Compound & Space group & Theory & Maximum piezoelectric coupling k² for the thickness mode [%] \\
\hline
Th3Ni3Sb4 & I-43d, no. 220 & ML-r2SCAN+rVV10 and r2SCAN & 0.85 \\